FeCo(110) (Pm-3m)/potassium magnesium hydride (110) (Pm-3m) by ML-r2SCAN+rVV10 with HSE06 band edges (remark: this method failed a lab check) → Schottky barrier Φn 0.59 eV
palladium(111) (Fm-3m)/gallium phosphide (110) (F-43m) by ML-r2SCAN+rVV10 with HSE06 band edges (remark: this method failed a lab check) → Schottky barrier Φn 1.23 eV
titanium digermanide (001) (Fddd)/silver aluminum selenide (110) (I-42d) by ML-r2SCAN+rVV10 with HSE06 band edges (remark: this method failed a lab check) → Schottky barrier Φn 0.78 eV
LaMg(100) (Pm-3m)/titanium dioxide (112) (I41/amd) by ML-r2SCAN+rVV10 with HSE06 band edges (remark: this method failed a lab check) → Schottky barrier Φn 0.14 eV
iron platinum (001) (P4/mmm)/scandium disilicate (110) (C2/m) by ML-r2SCAN+rVV10 with HSE06 band edges (remark: this method failed a lab check) → Schottky barrier Φn 1.47 eV
copper dialuminide (110) (I4/mcm)/thallium indium ditelluride (211) (I4/mcm) by ML-r2SCAN+rVV10 with HSE06 band edges (remark: this method failed a lab check) → Schottky barrier Φn 0.18 eV
Pd3Sn(100) (Pm-3m)/indium monosulfide (101) (Pnnm) by ML-r2SCAN+rVV10 with HSE06 band edges (remark: this method failed a lab check) → Schottky barrier Φn 0.70 eV
Ti2AlN(0001) (P63/mmc)/strontium selenide (100) (Fm-3m) by ML-r2SCAN+rVV10 with HSE06 band edges (remark: this method failed a lab check) → Schottky barrier Φn 0.06 eV